Machine-learning estimates, not calculations

Calculations on LaS(100) [Fm3̄m] on ThNi₂(0001) [P6/mmm] with ML-estimated r²SCAN+rVV10 yield a work of separation of 2.16 J/m². With ML-estimated r²SCAN+rVV10, we obtain for P63/mmc Ti2AlC(0001) on P63/mmc Ti(10-11) a work of separation of 4.34 J/m². Calculations on Pm-3m NbRh3(100) on Fm-3m Co2FeSi(110) with ML-estimated r²SCAN+rVV10 yield a work of separation of 4.91 J/m². With ML-estimated r²SCAN+rVV10, we obtain for Ta₂Te₃(201̄) [C2/m] on Mn₅Ge₃(101̄0) [P6₃/mcm] a work of separation of 0.7 J/m². Calculations on P4/mmm TiAl(101) on Fm-3m Co(100) with ML-estimated r²SCAN+rVV10 yield a work of separation of 4.89 J/m². Calculations on YCo₅(112̄1) [P6/mmm] on FeSn(0001) [P6/mmm] with ML-estimated r²SCAN+rVV10 yield a work of separation of 3.36 J/m². With ML-estimated r²SCAN+rVV10, we obtain for Cmcm YGe(001) on Fm-3m ThN(111) a work of separation of 1.87 J/m². With ML-estimated r²SCAN+rVV10, we obtain for Hf₃Ge₂(110) [P4/mbm] on PdTe(0001) [P6₃/mmc] a work of separation of 3.64 J/m².